Formula; Symmetry; Functional; Hole mass [m_e]
C7H14V4O5S; P1; ML-r2SCAN+rVV10; 18.6
orthorhombic potassium praseodymium bromide (K2PrBr5); Pnma; ML-r2SCAN+rVV10; 3.9